Surrogate-model predictions for real and hypothetical materials:

Q: What does ML-r2SCAN+rVV10 with HSE06 band edges give for the Ti2CCl2–single-layer GaTe interface (remark: this method failed a lab check)?
A: The n-SBH is 1.13 eV.